Zn₀.₃₁₂₅Cd₀.₆₈₇₅Te–Zn₀.₅Cd₀.₅Te heterointerface, pseudomorphic on GaSb(110) by ML-HSE06+SOC (remark: this method failed a lab check) → hole barrier from the first layer into the second 0.06 eV
Ge0.9375Sn0.0625/Si0.96875Ge0.03125 on Ge(001) by ML-HSE06+SOC (remark: this method failed a lab check) → hole barrier from the first layer into the second 0.64 eV
Al₀.₀₆₂₅Ga₀.₉₃₇₅As₀.₄₃₇₅Sb₀.₅₆₂₅–Al₀.₆₂₅Ga₀.₃₇₅As₀.₁₈₇₅Sb₀.₈₁₂₅ heterointerface, pseudomorphic on InP(001) by ML-HSE06+SOC (remark: this method failed a lab check) → hole barrier from the first layer into the second -0.01 eV
Hg₀.₆₈₇₅Zn₀.₃₁₂₅Se₀.₇₅Te₀.₂₅–In₀.₁₂₅Ga₀.₈₇₅Sb heterointerface, pseudomorphic on GaSb(001) by ML-HSE06+SOC (remark: this method failed a lab check) → hole barrier from the first layer into the second -0.66 eV
In₀.₆₈₇₅Ga₀.₃₁₂₅As–In₀.₁₂₅Ga₀.₈₇₅As₀.₁₂₅Sb₀.₈₇₅ heterointerface, pseudomorphic on InAs(001) by ML-HSE06+SOC (remark: this method failed a lab check) → hole barrier from the first layer into the second -0.46 eV
In0.4375Al0.5625As/MgS0.1875Se0.8125 on CdSe0.6875Te0.3125(110) by ML-HSE06+SOC (remark: this method failed a lab check) → hole barrier from the first layer into the second 1.62 eV
In₀.₆₂₅Al₀.₃₇₅As₀.₉₃₇₅P₀.₀₆₂₅–In₀.₃₇₅Ga₀.₆₂₅As heterointerface, pseudomorphic on ZnTe(001) by ML-HSE06+SOC (remark: this method failed a lab check) → hole barrier from the first layer into the second -0.30 eV
Zn₀.₉₃₇₅Cd₀.₀₆₂₅Se–AlAs₀.₅₆₂₅Sb₀.₄₃₇₅ heterointerface, pseudomorphic on InP(001) by ML-HSE06+SOC (remark: this method failed a lab check) → hole barrier from the first layer into the second -0.81 eV
GaAs₀.₇₅P₀.₂₅–Si₀.₅₉₃₇₅Ge₀.₃₁₂₅Sn₀.₀₉₃₇₅ heterointerface, pseudomorphic on Ge(001) by ML-HSE06+SOC (remark: this method failed a lab check) → hole barrier from the first layer into the second -0.25 eV
In₀.₁₈₇₅Al₀.₁₂₅Ga₀.₆₈₇₅As₀.₅P₀.₅–Hg₀.₅₆₂₅Zn₀.₄₃₇₅S heterointerface, pseudomorphic on GaAs(001) by ML-HSE06+SOC (remark: this method failed a lab check) → hole barrier from the first layer into the second 0.66 eV
In₀.₆₈₇₅Al₀.₃₁₂₅As–In₀.₂₅Al₀.₇₅As₀.₇₅Sb₀.₂₅ heterointerface, pseudomorphic on AlP₀.₂₅Sb₀.₇₅(110) by ML-HSE06+SOC (remark: this method failed a lab check) → hole barrier from the first layer into the second -0.11 eV
In0.6875Al0.3125As0.25P0.75/In0.6875Al0.3125P on InP(001) by ML-HSE06+SOC (remark: this method failed a lab check) → hole barrier from the first layer into the second 0.07 eV
aluminum arsenide–In₀.₀₆₂₅Al₀.₉₃₇₅As₀.₉₃₇₅P₀.₀₆₂₅ heterointerface, pseudomorphic on GaAs(001) by ML-HSE06+SOC (remark: this method failed a lab check) → hole barrier from the first layer into the second -0.04 eV
indium phosphide–InAs₀.₆₈₇₅P₀.₃₁₂₅ heterointerface, pseudomorphic on GaSb(001) by ML-HSE06+SOC (remark: this method failed a lab check) → hole barrier from the first layer into the second -0.17 eV
GaAs₀.₅Sb₀.₅–Al₀.₈₁₂₅Ga₀.₁₈₇₅As₀.₉₃₇₅P₀.₀₆₂₅ heterointerface, pseudomorphic on GaAs₀.₆₈₇₅Sb₀.₃₁₂₅(110) by ML-HSE06+SOC (remark: this method failed a lab check) → hole barrier from the first layer into the second 0.91 eV
Al₀.₁₂₅Ga₀.₈₇₅As–Cd₀.₃₁₂₅Mg₀.₆₈₇₅Se₀.₆₂₅Te₀.₃₇₅ heterointerface, pseudomorphic on GaP(001) by ML-HSE06+SOC (remark: this method failed a lab check) → hole barrier from the first layer into the second 0.45 eV